{"compound": "amorphous SiO₂/HfO₂ with a mixed-oxide dipole layer (50% Al, 50% Ta)", "method": "ML-r²SCAN", "remark": "a learned potential made the glass; this method failed a lab check; the HfO2 is largely crystalline", "V_t shift [V]": 0.06}
{"compound": "amorphous SiO₂/HfO₂ with a mixed-oxide dipole layer (75% Po, 25% Mo)", "method": "ML-r²SCAN", "remark": "a learned potential made the glass; this method failed a lab check; the HfO2 is largely crystalline", "V_t shift [V]": -0.86}
{"compound": "amorphous SiO₂/HfO₂ with a mixed-oxide dipole layer (75% Ho, 25% B)", "method": "ML-r²SCAN", "remark": "a learned potential made the glass; this method failed a lab check; the HfO2 is largely crystalline", "V_t shift [V]": -0.28}
{"compound": "amorphous SiO₂/HfO₂ with a mixed-oxide dipole layer (75% Tc, 25% Sc)", "method": "ML-r²SCAN", "remark": "a learned potential made the glass; this method failed a lab check; the HfO2 is largely crystalline", "V_t shift [V]": -0.19}
{"compound": "amorphous SiO₂/HfO₂ with a mixed-oxide dipole layer (50% Al, 50% Zr)", "method": "ML-r²SCAN", "remark": "a learned potential made the glass; this method failed a lab check; the HfO2 is largely crystalline", "V_t shift [V]": 0.04}
{"compound": "amorphous SiO₂/HfO₂ with a mixed-oxide dipole layer (75% Sc, 25% Ba)", "method": "ML-r²SCAN", "remark": "a learned potential made the glass; this method failed a lab check; the HfO2 is largely crystalline", "V_t shift [V]": -0.56}
{"compound": "amorphous SiO₂/HfO₂ with a mixed-oxide dipole layer (75% Yb, 25% Li)", "method": "ML-r²SCAN", "remark": "a learned potential made the glass; this method failed a lab check; the HfO2 is largely crystalline", "V_t shift [V]": -0.50}
{"compound": "amorphous SiO₂/HfO₂ with a mixed-oxide dipole layer (75% Ag, 25% Ca)", "method": "ML-r²SCAN", "remark": "a learned potential made the glass; this method failed a lab check; the HfO2 is largely crystalline", "V_t shift [V]": -0.98}
{"compound": "amorphous SiO₂/HfO₂ with a mixed-oxide dipole layer (75% Pm, 25% B)", "method": "ML-r²SCAN", "remark": "a learned potential made the glass; this method failed a lab check; the HfO2 is largely crystalline", "V_t shift [V]": -0.45}
{"compound": "amorphous SiO₂/HfO₂ with a mixed-oxide dipole layer (75% P, 25% Al)", "method": "ML-r²SCAN", "remark": "a learned potential made the glass; this method failed a lab check; the HfO2 is largely crystalline", "V_t shift [V]": -0.28}
{"compound": "SiO₂/HfO₂ (amorphous, dipole layer: Al oxide)", "method": "ML-r²SCAN", "remark": "a learned potential made the glass; this method failed a lab check; the HfO2 is largely crystalline", "V_t shift [V]": 0.20}
{"compound": "amorphous SiO2/HfO2 with an oxide layer of 50% Mg and 50% W", "method": "ML-r²SCAN", "remark": "a learned potential made the glass; this method failed a lab check; the HfO2 is largely crystalline", "V_t shift [V]": -0.20}
{"compound": "amorphous SiO₂/HfO₂ with a mixed-oxide dipole layer (75% Eu, 25% Bi)", "method": "ML-r²SCAN", "remark": "a learned potential made the glass; this method failed a lab check; the HfO2 is largely crystalline", "V_t shift [V]": -0.56}
{"compound": "amorphous SiO2/HfO2 with an oxide layer of 50% Li and 50% Tm", "method": "ML-r²SCAN", "remark": "a learned potential made the glass; this method failed a lab check; the HfO2 is largely crystalline", "V_t shift [V]": -0.64}
{"compound": "amorphous SiO2/HfO2 with an oxide layer of 75% Eu and 25% Be", "method": "ML-r²SCAN", "remark": "a learned potential made the glass; this method failed a lab check; the HfO2 is largely crystalline", "V_t shift [V]": -0.34}
{"compound": "amorphous SiO₂/HfO₂ with a mixed-oxide dipole layer (75% Tb, 25% V)", "method": "ML-r²SCAN", "remark": "a learned potential made the glass; this method failed a lab check; the HfO2 is largely crystalline", "V_t shift [V]": -0.31}